{"compound": "amorphous Ti62La38 oxide", "method": "ML-r²SCAN with HSE06's shift", "remark": "a learned potential made the glass; this method failed a lab check", "estimated optical gap E_opt from Tauc extrapolation [eV]": 4.37}
{"compound": "non-crystalline magnesium zirconium hafnium oxynitride (Mg₀.₃₉Zr₀.₃₆Hf₀.₂₅O₁.₄₄₇N₀.₁₀₉)", "method": "ML-r²SCAN with HSE06's shift", "remark": "a learned potential made the glass; this method failed a lab check", "estimated optical gap E_opt from Tauc extrapolation [eV]": 4.48}
{"compound": "amorphous Al70Sc30 oxide", "method": "ML-r²SCAN with HSE06's shift", "remark": "a learned potential made the glass; this method failed a lab check", "estimated optical gap E_opt from Tauc extrapolation [eV]": 5.86}
{"compound": "amorphous Sb25Se50As25", "method": "ML-r²SCAN with HSE06's shift", "remark": "a learned potential made the glass; this method failed a lab check", "estimated optical gap E_opt from Tauc extrapolation [eV]": 1.29}
{"compound": "amorphous Cu75Sr25 oxide", "method": "ML-r²SCAN with HSE06's shift", "remark": "a learned potential made the glass; this method failed a lab check", "estimated optical gap E_opt from Tauc extrapolation [eV]": 3.35}
{"compound": "non-crystalline Se₀.₆₄Sb₀.₁₉Bi₀.₁₇", "method": "ML-r²SCAN with HSE06's shift", "remark": "a learned potential made the glass; this method failed a lab check", "estimated optical gap E_opt from Tauc extrapolation [eV]": 1.32}
{"compound": "non-crystalline silicon titanium oxynitride (Si₀.₇₅Ti₀.₂₅O₀.₉₃₈N₀.₇₀₈)", "method": "ML-r²SCAN with HSE06's shift", "remark": "a learned potential made the glass; this method failed a lab check", "estimated optical gap E_opt from Tauc extrapolation [eV]": 3.51}
{"compound": "amorphous Al41Y35Si24 oxynitride with 31% N", "method": "ML-r²SCAN with HSE06's shift", "remark": "a learned potential made the glass; this method failed a lab check", "estimated optical gap E_opt from Tauc extrapolation [eV]": 4.55}
{"compound": "non-crystalline Se₀.₄₇Te₀.₃₄Ge₀.₁₉", "method": "ML-r²SCAN with HSE06's shift", "remark": "a learned potential made the glass; this method failed a lab check", "estimated optical gap E_opt from Tauc extrapolation [eV]": 1.08}
{"compound": "non-crystalline Se₀.₇₁Te₀.₂₈Ta₀.₀₁", "method": "ML-r²SCAN with HSE06's shift", "remark": "a learned potential made the glass; this method failed a lab check", "estimated optical gap E_opt from Tauc extrapolation [eV]": 0.92}
{"compound": "non-crystalline Si₀.₈₄B₀.₁₄Al₀.₀₂O₁.₉₂", "method": "ML-r²SCAN with HSE06's shift", "remark": "a learned potential made the glass; this method failed a lab check", "estimated optical gap E_opt from Tauc extrapolation [eV]": 8.11}
{"compound": "amorphous Hf66Ge34 oxynitride with 26% N", "method": "ML-r²SCAN with HSE06's shift", "remark": "a learned potential made the glass; this method failed a lab check", "estimated optical gap E_opt from Tauc extrapolation [eV]": 3.84}
{"compound": "non-crystalline Ge₀.₄₁Si₀.₃₁Se₀.₂₈", "method": "ML-r²SCAN with HSE06's shift", "remark": "a learned potential made the glass; this method failed a lab check", "estimated optical gap E_opt from Tauc extrapolation [eV]": 0.90}
{"compound": "amorphous Nb57Y43 oxynitride with 39% N", "method": "ML-r²SCAN with HSE06's shift", "remark": "a learned potential made the glass; this method failed a lab check", "estimated optical gap E_opt from Tauc extrapolation [eV]": 3.25}
{"compound": "non-crystalline Se₀.₅₉Sb₀.₂₅Ge₀.₁₆", "method": "ML-r²SCAN with HSE06's shift", "remark": "a learned potential made the glass; this method failed a lab check", "estimated optical gap E_opt from Tauc extrapolation [eV]": 1.37}
{"compound": "non-crystalline lanthanum hafnium zirconium oxynitride (La₀.₇₉Hf₀.₁₅Zr₀.₀₆O₀.₆₄₂N₀.₆₄₂)", "method": "ML-r²SCAN with HSE06's shift", "remark": "a learned potential made the glass; this method failed a lab check", "estimated optical gap E_opt from Tauc extrapolation [eV]": 2.80}